Every entry in this file is a machine-learned estimate of what the listed functional would return, not a calculated or measured result. Some random noise has been added.

In ML-predicted r²SCAN, the segregation energy associated with Cr (bcc) on Ge (111) with one Pt atom in an interstitial position at the interface (remark: an idealized interface) is about -1.29 eV.
Density functional theory with ML-predicted HSE puts the association energy (positive if bound) for neutral defects for an interstitial nitrogen atom complexed with an interstitial niobium atom in θ-alumina at 7.3 eV.
Turning to the Bi (0001)/Nb2O5 (111) boundary decorated with 2.0e14 H atoms per square centimetre (remark: not checked against measurements), the ML-predicted r²SCAN work of adhesion (energy per area to part the interface into relaxed surfaces, leaving the impurity where the energy is lower) amounts to 0.06 J m⁻².
As for the Ga-on-Si substitution at the junction of TiAl and SiGe (110) (remark: an idealized interface), the best-site segregation energy with ML-predicted r²SCAN comes out at -0.4 eV.
At the ML-predicted r²SCAN level, the interface segregation energy (referenced to the dopant inside the semiconductor, negative if the best interface site attracts it) for one Te atom in place of a host Ge atom where GdSi meets Ge (100) (remark: an idealized interface) is about -4.2 eV.
In the case of the Ru_Ge-Znᵢ associate in Ge, the binding energy (positive if they attract) (between neutral defects) from ML-predicted HSE is about 1.92 eV.
The table lists the ML-predicted HSE pair binding energy (neutral pair from neutral constituents, energy cost of separating the pair) for the complex formed by an oxygen substitutional on silicon and a sulfur interstitial in zinc-blende SiGe (#216, an ordered alloy) as 2.8 eV.
With exchange and correlation described by ML-predicted HSE, the binding energy Eb (energy released on pairing) for neutral defects for the complex formed by a S interstitial and a W interstitial in rutile stannic oxide (P4₂/mnm) is 3.1 eV.
For the best-site segregation energy (interface minus semiconductor interior) of substitutional N located at the Ge (111)/Na boundary (remark: an idealized interface), ML-predicted r²SCAN yields -2.0 eV.
The entry for Mg occupying one Si site at the SiGe (100) face beneath a layer of a-Hf0.9Si0.1O1.45N0.36 (remark: an idealized interface; a learned potential made the glass) records the ML-predicted r²SCAN solute segregation energy (energy with the dopant at its preferred interface site less that with it in the semiconductor) as -0.4 eV.
Our ML-predicted r²SCAN estimate of the segregation energy (negative when the best interface site is more stable than a site inside the semiconductor) for the TaGe2/Si (100) interface with the Li interstitial (remark: an idealized interface) is -0.5 eV.
At the ML-predicted r2SCAN+rVV10 level, the work of separation for the Sb (0001)/GaN (11-20) interface with Ti impurities at 3.5e14 cm⁻² (remark: this method failed its lab check) is 1.22 J m⁻².
In this work, the binding energy for neutral defects (energy released on pairing) for As on O's site next to Si on O's site in hexagonal La2O3 (P-3m1) at the ML-predicted HSE level is 0.1 eV.
Applied to Ti at an interstitial site at the boundary between Ge (111) and a film of Y5Ge3 (remark: an idealized interface), ML-predicted r²SCAN gives the segregation energy (energy change on moving the dopant from inside the semiconductor to its most stable interface site) as -2.9 eV.
ML-predicted r²SCAN puts the segregation energy for interstitial Li at the Ge (111) face beneath a layer of MoAl5 (remark: an idealized interface) at -0.9 eV.
The ML-predicted r²SCAN number for the segregation energy (energy change on moving the dopant from inside the semiconductor to its most stable interface site) of the Mo3Ge/Si (111) interface with interstitial vanadium (remark: an idealized interface) is -2.2 eV.
